Approximate values from a learned model for possibly hypothetical materials (not simulated directly)

Task: estimate the ML-r2SCAN+U result for SrVS<sub>3</sub> in P-62m, No. 189.
Answer: compressional wave velocity 4.49 km/s

Q: What does ML-r²SCAN give for Ca<sub>2</sub>YTi<sub>3</sub> in P4/mmm, No. 123?
A: The compressional wave velocity is 4.77 km/s.

Q: What does ML-r²SCAN give for Mn<sub>3</sub>Rh<sub>2</sub> in P4/mmm, No. 123?
A: The compressional wave velocity is 5.49 km/s.

Q: What does ML-r²SCAN give for Ba6MnPt2Ag in R3?
A: The compressional wave velocity is 2.40 km/s.

Q: What does ML-r²SCAN give for Y<sub>2</sub>ScMg in Cm, No. 8?
A: The compressional wave velocity is 4.57 km/s.

Q: What does ML-r²SCAN give for Ca<sub>5</sub>Al<sub>2</sub>CdHg<sub>3</sub>O<sub>12</sub> in P4/mmm, No. 123?
A: The compressional wave velocity is 5.14 km/s.

Task: estimate the ML-r²SCAN result for CuCrRh in Cm, No. 8.
Answer: compressional wave velocity 5.42 km/s

Task: estimate the ML-r2SCAN+rVV10 result for BaGa<sub>2</sub>Br<sub>6</sub> in R3, No. 146.
Answer: compressional wave velocity 2.12 km/s

Task: estimate the ML-r²SCAN result for Zn3BeTe4 in I-42m.
Answer: compressional wave velocity 4.07 km/s

Q: What does ML-r²SCAN give for CaBaNiCu in Amm2, No. 38?
A: The compressional wave velocity is 3.30 km/s.

Task: estimate the ML-r²SCAN result for HfZrMgAg in Imm2.
Answer: compressional wave velocity 4.23 km/s

Task: estimate the ML-r²SCAN result for La<sub>6</sub>MgP<sub>2</sub>S<sub>3</sub> in C2/m, No. 12.
Answer: compressional wave velocity 4.76 km/s

Q: What does ML-r²SCAN give for Sr<sub>2</sub>CoAg<sub>3</sub>Si<sub>4</sub> in P-4m2, No. 115?
A: The compressional wave velocity is 4.79 km/s.

Task: estimate the ML-r²SCAN result for triclinic TcV₃Al₂Y₃B in P1, no. 1.
Answer: compressional wave velocity 5.53 km/s

Task: estimate the ML-r2SCAN+rVV10 result for C<sub>12</sub>H<sub>34</sub>Br<sub>2</sub>N<sub>4</sub>O<sub>2</sub>P<sub>2</sub>Pt in P-1, No. 2.
Answer: compressional wave velocity 2.98 km/s

Q: What does ML-r²SCAN give for C<sub>16</sub>H<sub>21</sub>BrO in P2<sub>1</sub>, No. 4?
A: The compressional wave velocity is 3.40 km/s.